MgCu2(100) on a tetragonal YSi2(001) substrate by ML-r2SCAN+rVV10 (remark: this method failed a lab check) → ideal work of separation 2.7 J/m2
Ga0.5In0.5As/GaAs heterojunction, coherently strained to (001)-oriented GaAs by ML-HSE06 + SOC (remark: this method failed a lab check) → conduction band offset of GaAs with respect to In0.5Ga0.5As 0.4 eV